Formula; Symmetry; Method; Enthalpy of formation [eV/atom]
Ca2 Ga1 In2 Mg2 Pd1; No. 160; ML-vdW-DF3-opt2; -0.44